Surrogate-model predictions

[ML-estimated HSE06] h-BN, B on N's site next to Zr on B's site (remark: shallow levels aren't counted): location of ε(+1/0) above the valence band edge = 2.05 eV
[estimated HSE06] polar orthorhombic HfO2, B_Hf-Zr_Hf complex (remark: shallow levels aren't counted): E_C − ε(0/-1) = 4.98 eV
[surrogate HSE06] 3C-SiC, interstitial Ni, q = +2: migration enthalpy = 2.84 eV
[estimated HSE06] beta-Si3N4, Hf on Si's site next to Ta on Si's site (remark: shallow levels aren't counted): 0/-1 level below the conduction band minimum = 1.64 eV
[ML-predicted hybrid DFT (HSE06)] theta-Al2O3 (C2/m), Mg on Al's site next to interstitial vanadium (V, which isn't a vacancy): complex binding energy (positive means attraction) for Mg_Al (q = -1) + vanadium_i (q = +2) ⇌ (Mg_Al-vanadium_i) (q = +1) = 1.41 eV
[ML-HSE06] wurtzite GaN, molybdenum replacing a gallium atom next to sulfur substituting for nitrogen (remark: shallow levels aren't counted): charge transition level (+2/+1) below the conduction band minimum = 1.41 eV
[ML-predicted HSE06] diamond, O_C substitutional defect next to Ti substituting for C: fixed-charge binding energy (q = -2) = 4.64 eV
[ML-predicted HSE06] β-Ga2O3, nearest-neighbour configuration of a single Al atom replacing Ga and a single Nb atom replacing Ga: neutral-state association energy = 0.01 eV